At the ML-r2SCAN + SOC level, ClKO₂ (space group C2) shows a VB spin splitting of 0.1 meV.
At the ML-r2SCAN + SOC level, F₆HfRbSc (space group P3̄1c) shows a VB spin splitting of 0.0 meV.
At the ML-r2SCAN + SOC level, O₆PtScTa (space group P4₂nm) shows a VB spin splitting of 22.9 meV.
According to ML-r2SCAN + SOC, Ag₂AlGaK₈O₈ (space group P1̄) has a VB spin splitting of 0.0 meV.